Machine-learning estimates, not calculations

film of P21/c MoO2(010) on I4/mmm Sr3Ti2O7(001) / ML-estimated r2SCAN+rVV10 (remark: this method failed a lab check: work of separation) / work of separation: 1 J m-2
film of Pm-3m ScPt(110) on P63/mmc Zn(0001) / ML-estimated r2SCAN+rVV10 / work of separation: 2.07 J m-2
film of Fm-3m Pt(111) on Pm-3m Ni3Si(110) / ML-estimated r2SCAN+rVV10 / work of separation: 4.54 J m-2
P4/mmm TiAl(001) on Pmn21 Te2SO7(010) / ML-estimated r2SCAN+rVV10 (remark: this method failed a lab check: work of separation) / work of separation: 1.3 J m-2